Surrogate-model predictions

## cubic Pd₃Sn(100) grown on monoclinic As₂S₃(010)
surrogate r2SCAN+rVV10 results
remark: this method failed a lab check: work of separation
work of separation: 1.41 J/m²

## orthorhombic Nb₂C(100) grown on orthorhombic BaGeO₃(001)
surrogate r2SCAN+rVV10 results
remark: this method failed a lab check: work of separation
work of separation: 1.41 J/m²

## cubic C(110) grown on SiO₂(110) [I4̄2d]
surrogate r2SCAN+rVV10 results
work of separation: 2.17 J/m²

## rhombohedral Pt₂Te₃(0001) grown on orthorhombic Ir₂Si(001)
surrogate r2SCAN+rVV10 results
work of separation: 1.42 J/m²

## Ca(001)/HfSi(210) (FeB type)
surrogate r2SCAN+rVV10 results
remark: this method has passed no lab check, and failed one on pairs that react
work of separation: 1.74 J/m²

## trigonal Nd₂O₃(0001) grown on cubic BAs(110)
surrogate r2SCAN+rVV10 results
work of separation: 1.27 J/m²

## Pnma ZrPtGe(001) on P63/mcm Sc5Ge3(0001)
surrogate r2SCAN+rVV10 results
work of separation: 3.43 J/m²

## orthorhombic CoB(210) grown on cubic NdCd(100)
surrogate r2SCAN+rVV10 results
work of separation: 3.67 J/m²